Li$_3$CuN (Cmcm, No. 63), neutral N-site vacancy, in the nitrogen-rich limit / ML-r²SCAN / defect formation energy 2.18 eV
CsGeTeSe$_2$ (P-1, No. 2), neutral Se-site vacancy, in the selenium-rich limit / ML-r2SCAN+rVV10 / defect formation energy 0.99 eV
Ba$_3$Ge$_2$O$_2$ (P2$_1$/m, No. 11), neutral O-site vacancy, in the oxygen-rich limit / ML-r²SCAN / defect formation energy 5.38 eV
Ca$_3$(PO$_4$)$_2$ (P2$_1$/c, No. 14), neutral O-site vacancy, in the oxygen-rich limit / ML-r²SCAN / defect formation energy 4.89 eV
GdOsO$_3$ (R-3c, No. 167), neutral Gd-site vacancy, in the gadolinium-rich limit / ML-r2SCAN+U / defect formation energy 6.48 eV
CuTi$_3$As$_4$ (Cmmm, No. 65), neutral As-site vacancy, in the arsenic-rich limit / ML-r²SCAN / defect formation energy 2.35 eV
Mg9Pt5 (P63/m), neutral Pt vacancy, Pt-rich / ML-r²SCAN / defect formation energy 1.58 eV
ordered InGa$_{0.5}$Al$_{0.5}$Se$_3$ (C2/c, No. 15), neutral In-site vacancy, in the indium-rich limit / ML-r2SCAN+rVV10 / defect formation energy 3.24 eV
BaPb$_2$O$_3$ (Pcca, No. 54), neutral Pb-site vacancy, in the lead-rich limit / ML-r2SCAN+rVV10 / defect formation energy 4.13 eV
TiPdGe (I4/mmm, No. 139), neutral Ge-site vacancy, in the germanium-rich limit / ML-r²SCAN / defect formation energy 2.37 eV
Mg$_3$ZnHg$_2$Te$_4$S$_2$ (Cmc2$_1$, No. 36), neutral Zn-site vacancy, in the zinc-rich limit / ML-r2SCAN+rVV10 / defect formation energy 2.96 eV
MgNiSb (F-43m), neutral Ni vacancy, Ni-rich / ML-r2SCAN+rVV10 / defect formation energy 0.50 eV
zircon-type PrVO$_4$, neutral vanadium-site vacancy, in the vanadium-rich limit / ML-r²SCAN / defect formation energy 13.70 eV
ordered Rb$_{1.5}$Na$_{0.5}$Ni$_2$Si$_2$O$_7$ (P312, No. 149), neutral O-site vacancy, in the oxygen-rich limit / ML-r2SCAN+U / defect formation energy 5.73 eV
CZr$_2$O$_6$ (P4$_2$/mnm, No. 136), neutral O-site vacancy, in the oxygen-rich limit / ML-r²SCAN / defect formation energy 4.55 eV
BeCdGe$_2$P$_4$ (I-4, No. 82), neutral Be-site vacancy, in the beryllium-rich limit / ML-r²SCAN / defect formation energy 3.07 eV